Estimated by a model fitted to DFT

When La on Hf's site next to W on Hf's site in HfO2 (Pca21) is calculated with surrogate HSE (remark: shallow levels aren't counted), the transition level below conduction band (+2/+1) is 5.63 eV.
We ran estimated HSE on C on Ga's site next to K on Ga's site in wurtzite GaN (P63mc) (remark: shallow levels aren't counted) and found that its transition level below conduction band (+1/0) is 2.35 eV.
When the Ge_Si–Niᵢ center in 4H-carborundum (P6₃mc) is calculated with ML-HSE (remark: shallow levels aren't counted), the transition level below conduction band (+2/+1) is 3.02 eV.
We ran ML-HSE on the Zr_Ga–Nᵢ center in β-gallium sesquioxide (C2/m) (remark: shallow levels aren't counted) and found that its transition level below conduction band (+3/+2) is 3.42 eV.
When the Pt_Si–Fᵢ center in zinc blende SiGe (an ordered alloy) is calculated with ML-predicted HSE (remark: shallow levels aren't counted), the transition level below conduction band (-1/-2) is 0.21 eV.